orthorhombic NbIrS₄ (Imm2) was studied in ML-r2SCAN+rVV10, where its cohesive energy including spin-orbit coupling equals 5.16 eV/atom.
hexagonal LiCd₂O₂Br (P6₂22) was studied in ML-r2SCAN meta-GGA, where its cohesive energy including spin-orbit coupling equals 3.09 eV/atom.
monoclinic Nb₂AuSn (P2₁/m) was studied in ML-r2SCAN meta-GGA, where its cohesive energy including spin-orbit coupling equals 5.02 eV/atom.
Within ML-r2SCAN meta-GGA, orthorhombic PtIn₃ (Cmcm) is found to have a cohesive energy including spin-orbit coupling of 3.35 eV/atom.
rhombohedral C₁₂H₂₈Br₁₂Cu₆Ni₄Pb (R3̄) was studied in ML-r2SCAN+rVV10, where its cohesive energy including spin-orbit coupling equals 3.76 eV/atom.
ScRhAu2 (C2/c) was studied in ML-r2SCAN meta-GGA, where its cohesive energy including spin-orbit coupling equals 4.78 eV/atom.
Ni2CrNb4Se12 (C2/m) was studied in ML-r2SCAN+rVV10, where its cohesive energy including spin-orbit coupling equals 4.58 eV/atom.
Within ML-r2SCAN meta-GGA, V6W5Cr (Immm) is found to have a cohesive energy including spin-orbit coupling of 5.86 eV/atom.
Within ML-r2SCAN meta-GGA, Ca3Au4Pt7 (C2/m) is found to have a cohesive energy including spin-orbit coupling of 4.65 eV/atom.
rhombohedral ThTi₃Ni₄Sn₄Rh₄ (R3m) was studied in ML-r2SCAN meta-GGA, where its cohesive energy including spin-orbit coupling equals 5.07 eV/atom.
monoclinic Hf₂Co₃Ir (C2/m) was studied in ML-r2SCAN meta-GGA, where its cohesive energy including spin-orbit coupling equals 5.87 eV/atom.
Within ML-r2SCAN+rVV10, triclinic Cs₂Sc₂SeS₃ (P1) is found to have a cohesive energy including spin-orbit coupling of 4.68 eV/atom.
Within ML-r2SCAN meta-GGA, Nb6Fe7MoIr25Au (Pm-3) is found to have a cohesive energy including spin-orbit coupling of 6.40 eV/atom.
Within ML-r2SCAN meta-GGA, Sc2CuGa (Aem2) is found to have a cohesive energy including spin-orbit coupling of 4.15 eV/atom.
cubic Cd₄SbTe₃ (Pm3̄m) was studied in ML-r2SCAN+rVV10, where its cohesive energy including spin-orbit coupling equals 2.14 eV/atom.
Within ML-r2SCAN meta-GGA, HfMg16Sc7Pt8Au32 (I4/mmm) is found to have a cohesive energy including spin-orbit coupling of 4.07 eV/atom.
monoclinic LaTmAl₁₀CuAu₃ (Cm) was studied in ML-r2SCAN meta-GGA, where its cohesive energy including spin-orbit coupling equals 4.16 eV/atom.
hexagonal Sc₃As₂S (P6₃/mmc) was studied in ML-r2SCAN+rVV10, where its cohesive energy including spin-orbit coupling equals 5.45 eV/atom.
trigonal Hf₃CAs₂ (P3̄m1) was studied in ML-r2SCAN meta-GGA, where its cohesive energy including spin-orbit coupling equals 6.32 eV/atom.
cubic Zr₄Co₇Ge₆ (Im3̄m) was studied in ML-r2SCAN meta-GGA, where its cohesive energy including spin-orbit coupling equals 5.10 eV/atom.
Within ML-r2SCAN meta-GGA, monoclinic Sr₃AlGa₂Au₃ (C2/m) is found to have a cohesive energy including spin-orbit coupling of 3.48 eV/atom.
Within ML-r2SCAN+rVV10, Y4GeAs2Se (P2/m) is found to have a cohesive energy including spin-orbit coupling of 5.47 eV/atom.
Within ML-r2SCAN meta-GGA, tetragonal HfTiV₂Ge₂ (I4mm) is found to have a cohesive energy including spin-orbit coupling of 5.22 eV/atom.
hexagonal Hf₇Pd₂Sr₃ (P6₃mc) was studied in ML-r2SCAN meta-GGA, where its cohesive energy including spin-orbit coupling equals 4.69 eV/atom.
rhombohedral La₅Y₃Sb₈ (R3̄m) was studied in ML-r2SCAN+rVV10, where its cohesive energy including spin-orbit coupling equals 4.92 eV/atom.
Within ML-r2SCAN meta-GGA, hexagonal Zr₃CoNiCuAl₃ (P6̄) is found to have a cohesive energy including spin-orbit coupling of 5.08 eV/atom.
Within ML-r2SCAN meta-GGA, LaCu5Au2 (Cm) is found to have a cohesive energy including spin-orbit coupling of 4.00 eV/atom.
rhombohedral Ca₃GeIr₉Ru₃ (R3m) was studied in ML-r2SCAN meta-GGA, where its cohesive energy including spin-orbit coupling equals 5.69 eV/atom.
Within ML-r2SCAN meta-GGA, trigonal La₇InGa₈Ru₂Au₂ (P3m1) is found to have a cohesive energy including spin-orbit coupling of 4.20 eV/atom.
Within ML-r2SCAN meta-GGA, Mg6Fe2SnGe3Ir12 (Cmmm) is found to have a cohesive energy including spin-orbit coupling of 5.00 eV/atom.
orthorhombic MnFe₂Pd₃Au₁₈ (Cmmm) was studied in ML-r2SCAN meta-GGA, where its cohesive energy including spin-orbit coupling equals 3.80 eV/atom.
Within ML-r2SCAN meta-GGA, tetragonal Sc₂NiIr₃Sn₄ (P4̄m2) is found to have a cohesive energy including spin-orbit coupling of 4.78 eV/atom.